Machine-learning estimates for real and hypothetical materials.

Calculations on BaSrBe4N4 (P21) with ML-r2SCAN+rVV10 and r2SCAN yield a polaron binding energy E_pol (electron) of 94 meV.